Estimates for ideal, clean interfaces

| Crystal | Method | Remark | Work of separation [J/m²] |
|---|---|---|---|
| I41/a SrMoO4(112) on I4/mcm Ba3SiO5(112) | ML-r2SCAN+rVV10 | - | 0.6 |
| Ta₅Si₃(101) covered by Pt₃Ge(101) | ML-r2SCAN+rVV10 | - | 4.6 |
| Sb₂Te₃(0001) covered by ZrS₃(001) | ML-r2SCAN+rVV10 | - | 0.3 |
| Nb(110) covered by YB₁₂(111) | ML-r2SCAN+rVV10 | - | 6.9 |
| Te(101̄0) covered by CaMg₂Sb₂(101̄1) | ML-r2SCAN+rVV10 | - | 0.4 |
| KCuO₂(110) covered by MgSiAs₂(100) | ML-r2SCAN+rVV10 | - | 1.8 |
| BaSnO₃(110) covered by ZnCl₂(010) | ML-r2SCAN+rVV10 | - | 1.2 |
| MnBi(101̄0) covered by Fe₃O₄(110) | ML-r2SCAN+rVV10 | - | 1.3 |
| Cmcm Hf3AlN(001) on Pm-3m NbIr3(111) | ML-r2SCAN+rVV10 | - | 4.5 |
| Pnma Ni3B(010) on Pm-3m ZrRu(100) | ML-r2SCAN+rVV10 | - | 5.2 |
| hexagonal La(0001) covered by WC(101̄1) | ML-r2SCAN+rVV10 | - | 3.2 |
| CrB₄(001) covered by tetragonal MoO₂(100) | ML-r2SCAN+rVV10 | - | 2.9 |
| Fm-3m Ag(110) on Im-3m Cs(110) | ML-r2SCAN+rVV10 | - | 0.8 |
| AlP(110) covered by Mo₃Ge(110) | ML-r2SCAN+rVV10 | this method failed a lab check: work of separation | 2.8 |
| PdCoO₂(011̄5) covered by β-W(100) | ML-r2SCAN+rVV10 | - | 4.5 |
| BeO(101̄0) covered by ZrSi(010) | ML-r2SCAN+rVV10 | this method failed a lab check: work of separation | 0.6 |
| δ-NbN(100) covered by Ti₄O₅(001) | ML-r2SCAN+rVV10 | - | 2.1 |
| MoP₂(010) covered by Nb₂AlC(0001) | ML-r2SCAN+rVV10 | - | 3.5 |
| YGe₃(010) covered by Mo₂N(101) | ML-r2SCAN+rVV10 | - | 4 |
| Sn(100)/Al-terminated Ti₃AlC₂(0001) interface | ML-r2SCAN+rVV10 | this method has passed no lab check, and failed one on pairs that react | 1.5 |
| GaP(100) covered by YbIn(100) | ML-r2SCAN+rVV10 | this method failed a lab check: work of separation | 2.7 |
| TbN(100) covered by TbMg(110) | ML-r2SCAN+rVV10 | this method failed a lab check: work of separation | 1.1 |
| TbTe(100) covered by hexagonal NbN(101̄2) | ML-r2SCAN+rVV10 | - | 2.5 |
| CaTiO₃(001) covered by ScSi(010) | ML-r2SCAN+rVV10 | this method failed a lab check: work of separation | 1.4 |